Crystal, Space group, Theory, Result
MgNi2O3, P-3m1, ML-r2SCAN meta-GGA, high-frequency relative permittivity 4.63
C10H16Li4Bi2O10, Cm, ML-r²SCAN and r²SCAN+rVV10, high-frequency relative permittivity 2.85
Co2Ge3S3, R-3, ML-r²SCAN and HSE06, high-frequency relative permittivity 13.7
InLaO3, P-4m2, ML-HSE06 hybrid DFT, high-frequency relative permittivity 4.13
Ac2O2S, Pbam, ML-HSE06 hybrid DFT, high-frequency relative permittivity 4.40
Zn2(ScO3)(OH), P21, ML-r2SCAN meta-GGA, high-frequency relative permittivity 3.55
BiCu6Rb3I12, Cmcm, ML-HSE06 hybrid DFT, high-frequency relative permittivity 4.61
Na3NO4, Pbca, ML-r2SCAN meta-GGA, high-frequency relative permittivity 2.30
In2Al3P5, C2, ML-r²SCANh, high-frequency relative permittivity 7.93
Bi2NiSe4O12, P21/c, ML-r²SCAN and HSE06, high-frequency relative permittivity 3.92
PbAg2F6, P21/c, ML-HSE06 hybrid DFT, high-frequency relative permittivity 2.79
Ca3PI3, Pm, ML-r²SCANh, high-frequency relative permittivity 4.35
Mg2NiGeTe4, I4mm, ML-r2SCAN meta-GGA, high-frequency dielectric constant ε∞ (r2SCAN) 19.2
Ba5Se4Te, I4/mmm, ML-r²SCAN and r²SCAN+rVV10, high-frequency relative permittivity 4.88
C16H10N4, P43212, ML-r²SCAN and r²SCAN+rVV10, high-frequency relative permittivity 3.20
K21Na3InB7Te3Se21, P21/m, ML-HSE06 hybrid DFT, high-frequency relative permittivity 3.63